Al2Zn2PdCu2 [C2/m, #12] by ML-r2SCAN → lowest plasmon energy 15.2 eV
Sn6NiLa4K [P2/m, #10] by ML-r2SCAN → lowest plasmon energy 12.1 eV
Hf4ScB6 [Cmmm, #65] by ML-r2SCAN → lowest plasmon energy 20.9 eV
ordered Sr0.4Ca0.6 [Cmce, #64] by ML-r2SCAN → lowest plasmon energy 4.1 eV
Ag5Al [C2/m] by ML-r2SCAN → lowest plasmon energy 8.0 eV
Al2LuSi2 [I4/mmm, #139] by ML-r2SCAN → lowest plasmon energy 16.4 eV
AuRh2Sr [Cmme, #67] by ML-r2SCAN → lowest plasmon energy 8.9 eV
Sn6Ni6V [P6/mmm, #191] by ML-r2SCAN → lowest plasmon energy 15.9 eV
Ni33Cu6Ga2Ge7 [P4/mmm, #123] by ML-r2SCAN → lowest plasmon energy 16.4 eV
Zr6Pd7Al16 [Fm-3m] by ML-r2SCAN → lowest plasmon energy 17.5 eV
Fe4Sc7La4Si [P4/mmm, #123] by ML-r2SCAN → lowest plasmon energy 12.6 eV
Ir2Hg2SnNi2In4La4 [C2/m, #12] by ML-r2SCAN → lowest plasmon energy 12.3 eV
BaCaMg [I4mm] by ML-r2SCAN → lowest plasmon energy 8.2 eV
Cd4MgSc3 [P4/mmm, #123] by ML-r2SCAN → lowest plasmon energy 11.3 eV
Ga9Rh13 [C2/m, #12] by ML-r2SCAN → lowest plasmon energy 19.5 eV
Mo3Ag3VSr2P6 [I4/mmm, #139] by ML-r2SCAN → lowest plasmon energy 16.7 eV